According to ML-HSE06, CsGeICl₂ (space group Cm, #8) has a predicted band gap of 1.38 eV.